Task: estimate the ML-r2SCAN+rVV10 shifted to the HSE06 gap result for Ra2S4Si (P2_1/m, No. 11).
Answer: direct optical absorption onset E_onset at 1 μm⁻¹ 4.42 eV

Q: What does ML-r2SCAN+rVV10 shifted to the HSE06 gap give for BaCl3H (Imm2, No. 44)?
A: The direct optical absorption onset E_onset at 1 μm⁻¹ is 6.70 eV.

Task: estimate the ML-r2SCAN+U shifted to the HSE06 gap result for AlCs2F6Tl (Fm-3m, No. 225).
Answer: direct optical absorption onset E_onset at 1 μm⁻¹ 6.73 eV

Task: estimate the ML-r2SCAN shifted to the HSE06 gap result for Bi6O16P2Si (C2, No. 5).
Answer: direct optical absorption onset E_onset at 1 μm⁻¹ 4.53 eV

Q: What does ML-r2SCAN+rVV10 shifted to the HSE06 gap give for Cs2SnTe4 (C2/c, No. 15)?
A: The direct optical absorption onset E_onset at 1 μm⁻¹ is 1.66 eV.

Q: What does ML-r2SCAN+U shifted to the HSE06 gap give for Cl6LaPu (P-6, No. 174)?
A: The direct optical absorption onset E_onset at 1 μm⁻¹ is 3.74 eV.

Task: estimate the ML-r2SCAN+U shifted to the HSE06 gap result for F6Pt2Zn (R3, No. 146).
Answer: direct optical absorption onset E_onset at 1 μm⁻¹ 3.22 eV

Task: estimate the ML-r2SCAN+rVV10 shifted to the HSE06 gap result for SnSr3Te4 (Pmn2_1, No. 31).
Answer: direct optical absorption onset E_onset at 1 μm⁻¹ 2.10 eV

Q: What does ML-r2SCAN+U shifted to the HSE06 gap give for K3HfF7 (Cm)?
A: The direct optical absorption onset E_onset at 1 μm⁻¹ is 8.79 eV.

Task: estimate the ML-r2SCAN shifted to the HSE06 gap result for ordered Mg0.5Zn3.5NbP7O24 (P2_1/m, No. 11).
Answer: direct optical absorption onset E_onset at 1 μm⁻¹ 3.94 eV

Q: What does ML-r2SCAN shifted to the HSE06 gap give for Fr2Ga2HfO6 (R-3m, No. 166)?
A: The direct optical absorption onset E_onset at 1 μm⁻¹ is 4.98 eV.

Q: What does ML-r2SCAN shifted to the HSE06 gap give for SrMnAsF (P4/nmm)?
A: The direct optical absorption onset E_onset at 1 μm⁻¹ is 1.93 eV.

Q: What does ML-r2SCAN shifted to the HSE06 gap + spin-orbit coupling give for Bi3F4S4Sb (P2_1/m, No. 11)?
A: The direct optical absorption onset E_onset at 1 μm⁻¹ is 1.81 eV.

Q: What does ML-r2SCAN+U shifted to the HSE06 gap give for Fe2Ga2O9Sb2 (P2_1/m, No. 11)?
A: The direct optical absorption onset E_onset at 1 μm⁻¹ is 3.11 eV.

Q: What does ML-r2SCAN shifted to the HSE06 gap give for Hf4N6Sr (Cmcm, No. 63)?
A: The direct optical absorption onset E_onset at 1 μm⁻¹ is 1.75 eV.

Q: What does ML-r2SCAN+rVV10 shifted to the HSE06 gap give for ordered CdTe0.8S0.2 (R3m, No. 160)?
A: The direct optical absorption onset E_onset at 1 μm⁻¹ is 1.21 eV.

Q: What does ML-r2SCAN shifted to the HSE06 gap give for HfNb3O6 (R-3, No. 148)?
A: The direct optical absorption onset E_onset at 1 μm⁻¹ is 2.12 eV.

Q: What does ML-r2SCAN shifted to the HSE06 gap give for AlBBaF2O3 (P-62c, No. 190)?
A: The direct optical absorption onset E_onset at 1 μm⁻¹ is 8.80 eV.

Q: What does ML-r2SCAN+rVV10 shifted to the HSE06 gap give for LiMgZnPS (P3m1)?
A: The direct optical absorption onset E_onset at 1 μm⁻¹ is 2.98 eV.

Q: What does ML-r2SCAN shifted to the HSE06 gap give for Ba2CaO6S (I4/m, No. 87)?
A: The direct optical absorption onset E_onset at 1 μm⁻¹ is 6.20 eV.

Q: What does ML-r2SCAN+U+rVV10 shifted to the HSE06 gap give for Tl2MnBrCl5 (I4mm)?
A: The direct optical absorption onset E_onset at 1 μm⁻¹ is 1.91 eV.

Task: estimate the ML-r2SCAN shifted to the HSE06 gap result for K3AlInF8 (Pmmn).
Answer: direct optical absorption onset E_onset at 1 μm⁻¹ 3.47 eV

Task: estimate the ML-r2SCAN shifted to the HSE06 gap result for At2C3Ca3 (Cmcm, No. 63).
Answer: direct optical absorption onset E_onset at 1 μm⁻¹ 2.05 eV

Q: What does ML-r2SCAN shifted to the HSE06 gap give for H5KMgNa2 (Immm, No. 71)?
A: The direct optical absorption onset E_onset at 1 μm⁻¹ is 4.70 eV.